The following values are all machine-learning estimates of the named functional's results, rather than calculations or measurements. Some random noise has been added.

ML-r2SCAN | an interstitial Zn atom where TaB2 (AlB2 type) meets Si(001) (remark: an idealized interface) | energy of segregation (dopant at the optimal interface site minus dopant in the semiconductor) | about -1.89 eV
System: interstitial Ni in the interfacial region of Cu/Si(001) (remark: an idealized interface); functional: ML-r2SCAN; segregation energy (dopant energy at the best interface site minus that inside the semiconductor): -1.2 eV.
The ML-r2SCAN number for the segregation energy (best interface site versus semiconductor bulk, negative values favour pile-up) of Ga occupying one Si site in the interfacial region of Pt (fcc)/Si(111) (remark: an idealized interface) is -1.34 eV.
Method: ML-HSE06; property: pairing energy (isolated neutral defects minus neutral pair, positive if bound); structure: an extra Ta atom between lattice sites directly beside an interstitial Cr atom in rutile GeO2; value: 0.4 eV.
ML-r2SCAN | substitutional Sn on the Si site where Ru meets Si(110) (remark: an idealized interface) | segregation energy per atom (most stable interface position minus a position inside the semiconductor) | -0.39 eV
Turning to Si with the Se-on-Si substitution sitting right next to the Ni_Si substitutional defect, the ML-HSE06 pair binding energy (energy of the isolated neutral defects minus that of the neutral pair) amounts to 1.62 eV.
We report the ML-r2SCAN dopant segregation energy for Ga at a site normally held by Si at the interface of Si(111) with an overlayer of PtGa2 (remark: an idealized interface) as -1.2 eV.
The short answer is that the ML-r2SCAN relaxed separation energy per unit area for the TiN(001)/HfC(001) (rock salt structure) interface with 0.50 ML of B (remark: not checked against measurements) is 1.21 J/m2.
Our ML-HSE06 estimate of the sequential binding energy (energy with which the preformed neutral cluster holds one further neutral interstitial) for a single Pd interstitial held at the SiV complex in Ge (Fd-3m) is 3.8 eV.
Next is P at a site normally held by Si sitting between the IrO2 film and the Si(001) surface (remark: an idealized interface), where ML-r2SCAN puts the solute segregation energy (energy with the dopant at its preferred interface site less that with it in the semiconductor) at -1.7 eV.
For reference, the ML-HSE06 neutral-pair binding energy for substitutional Sr on the Al site and Nb at a site normally held by Al on neighbouring sites in Al2O3 (R-3c) is 6.77 eV.
ML-HSE06 | a single Se atom replacing O as a nearest neighbour of Si substituting for O in polar orthorhombic HfO2 | binding energy (energy released when two neutral defects form a neutral pair) | 0.16 eV
Turning to the W5Si3 (W5Si3 type)/Si(111) heterointerface hosting interstitial Pd (remark: an idealized interface), the ML-r2SCAN bulk-to-interface transfer energy (dopant energy at the best interface site minus that in the semiconductor) amounts to -1.7 eV.
Within the ML-r2SCAN approximation, the energy of segregation (dopant at the optimal interface site minus dopant in the semiconductor) for an interstitial Nb atom at the interface that Ge(001) forms with alpha-FeSi2 (remark: an idealized interface) takes the value -3.7 eV.
Result for Ag at a site normally held by Si with substitutional Re on the Si site as its nearest neighbour in Si (remark: all defects neutral), ML-HSE06 level, defect-defect binding energy: 0.1 eV.
